Source of all values: a machine-learned model estimating the named method's output, not calculations or measurements. Some random noise has been added.

The surrogate r²SCAN functional places the interfacial segregation energy (energy at the preferred interface site, taking the semiconductor interior as zero) for substitutional Se at the boundary between Si(110) and a film of In (body-centred tetragonal) (remark: an idealized interface) at about -1.98 eV.
Question: For a pair made of a Mn-for-W substitution and a Zr-for-W substitution in 2H-tungsten diselenide, what is the complex binding energy (neutral defects, energy released on pairing) in surrogate HSE06? Answer: 0.85 eV.
We consider NiAl(110) bonded to TiB(210) (FeB type) with N impurities at 1.0e15 cm⁻² in between (remark: not checked against measurements), for which the surrogate r²SCAN relaxed work of separation (impurity left on the energetically preferred surface) is about 1.72 J/m2.
For a single Pt interstitial at the buried interface of TaN-covered Si(111) (remark: an idealized interface), we find the surrogate r²SCAN interfacial segregation energy to be -0.81 eV.
